Estimates, from a fitted model

Columns: ML-estimated Young's modulus [GPa]; ML-estimated room-temperature thermal conductivity [W/(cm K)]; ML-estimated rigidity [GPa]; ML-estimated average atomic volume [Å³/atom]
Tb0.92Nd0.08 = 53 0.066 21 32
GdZnRh = 83 0.16 30 19.0
Ba3LaN3 = 52 0.011 20 25
YTl2PS5 = 37.7 0.0065 15 25
TiZrHfVTaC5 = 437 0.15 180 11.3
Nb0.4Zr0.6B2 = 537 1.0 230 9.7
BePt = 227 0.67 90 11.3
Sc2MgSi2 (P4/mbm, tetragonal) = 163 0.20 68 18.6
Zr0.83Nb0.17C = 430 0.29 180 12.7
Rb2V4Cr2O17 = 45.5 0.018 18 15.2
Re0.84P0.16 = 390 0.18 150 14.2
hafnium pyrophosphate (HfP2O7) = 138 0.068 53 14.2
Mg3Zr2Ti3O2 = 154 0.11 61 16.2
Ti0.4Nb0.6N = 451 0.42 180 10.2
CdSn = 24.3 0.63 9 25
Ag0.1Cu1.7S (Fm-3m, cubic) = 64 0.009 25 15.7
Si2Cu3 = 153 0.57 57 13.0
GeSbBS4 = 33.9 0.016 14 23
AlPt4 = 219 0.21 80 14.7
SiV = 285 0.22 110 13.2
TmPS4 (I41/amd, tetragonal) = 57 0.026 22 22
CeCu2.2Si1.03Ge0.97 = 155 0.12 60 17.0
Ir2MoB4 = 358 0.30 140 9.7
I7N3 = 15.3 0.012 5.9 34